# Machine-learning estimates for possibly hypothetical materials

When NaCd(SeCN)3 (P21/c, no. 14) is calculated with ML-DFT (r2SCAN), the electron density of states mass is 1.9 m_e.
When Fr2K2Na2LuTlBr10 (P21) is calculated with ML-r2SCAN+rVV10, the electron density of states mass is 1.9 m_e.
We ran ML-DFT (r2SCAN) on AgBiSeF2 (Cmcm) and found that its electron density of states mass is 0.7 m_e.
When H2CaBr4 (P4/mmm, no. 123) is calculated with ML-r2SCAN+rVV10, the electron density of states mass is 0.5 m_e.
When Tl2ThTe3 (Fddd, no. 70) is calculated with ML-r2SCAN+rVV10, the electron density of states mass is 2.2 m_e.
When Mg2NiCl6 (C2/m, no. 12) is calculated with ML-r2SCAN+U+rVV10, the electron density of states mass is 12 m_e.
When AgMgPS4 (I-4, no. 82) is calculated with ML-r2SCAN+rVV10, the electron density of states mass is 2.0 m_e.
When Li3Rb2TlBr6 (C2/m, no. 12) is calculated with ML-r2SCAN+rVV10, the electron density of states mass is 1.3 m_e.
We ran ML-r2SCAN+U on Ba3Cr2VO6 (C2/m) and found that its electron density of states mass is 3 m_e.
When MnInF5 (P2/c) is calculated with ML-r2SCAN+U, the electron density of states mass is 0.5 m_e.
We ran ML-DFT (r2SCAN) on ScTlZnIn2S6 (P21) and found that its electron density of states mass is 1.6 m_e.
We ran ML-r2SCAN+U+rVV10 on RbTlFe2Br8 (C2/m, no. 12) and found that its electron density of states mass is 17 m_e.
We ran ML-r2SCAN+rVV10 on C11H17CdCl2N3 (P-1, no. 2) and found that its electron density of states mass is 8 m_e.
When C20H16CoN6O10 (P-1, no. 2) is calculated with ML-r2SCAN+rVV10, the electron density of states mass is 7 m_e.
We ran ML-r2SCAN+rVV10 on Rb3InOS2 (C2/m, no. 12) and found that its electron density of states mass is 0.4 m_e.
When K2SrMgBr6 (P21/c, no. 14) is calculated with ML-r2SCAN+rVV10, the electron density of states mass is 0.3 m_e.